Estimated by a model fitted to DFT

compound	theory	remark	W_sep [J m-2]
orthorhombic Ni₃B(001)/hexagonal TaGe₂(101̄0)	ML-r²SCAN+rVV10	-	4.44
tetragonal BaHI(001)/tetragonal HgCdTe₂(100) [zincblende (110)]	ML-r²SCAN+rVV10	-	0.15
cubic LaPt₂(111)/hexagonal BaNiO₃(101̄0)	ML-r²SCAN+rVV10	this method failed a lab check: work of separation	3.03
rhombohedral RhF₃(011̄2)/cubic Mg₂Sn(111)	ML-r²SCAN+rVV10	-	2.39
rhombohedral KLaO₂(101̄4)/cubic La₂Sn₂O₇(100)	ML-r²SCAN+rVV10	-	1.33
Pm-3m YZn(100) on Im-3m Nb(100)	ML-r²SCAN+rVV10	-	3.29
Ru(0001) on WC-ended W2C(110) (ζ-Fe2N structure)	ML-r²SCAN+rVV10	this method has passed no lab check, and failed one on pairs that react	4.85
Ni(001)/GaPO₄(011̄2) (berlinite structure) interface	ML-r²SCAN+rVV10	this method failed a lab check: a work of adhesion's change between two substrates	1.7
cubic ScAl₃(111)/tetragonal TaO₂(100)	ML-r²SCAN+rVV10	-	1.78
Pt(111) on TiAl-ended Ti3AlC(111) (antiperovskite structure)	ML-r²SCAN+rVV10	this method has passed no lab check, and failed one on pairs that react	5.94
rhombohedral PtCoO₂(0001)/tetragonal In(101)	ML-r²SCAN+rVV10	-	4.25
hexagonal Ti(101̄1)/cubic Pb(100)	ML-r²SCAN+rVV10	-	2.25
Pm-3m Ni3Ge(111) on Pm-3m HoRh(111)	ML-r²SCAN+rVV10	-	3.48
cubic Ag(111)/monoclinic InNbO₄(110)	ML-r²SCAN+rVV10	this method failed a lab check: work of separation	0.96
tetragonal BiOBr(001)/tetragonal WO₃(001)	ML-r²SCAN+rVV10	-	0.24
tetragonal RuO₂(100)/W(111) [Im3̄m]	ML-r²SCAN+rVV10	-	4.29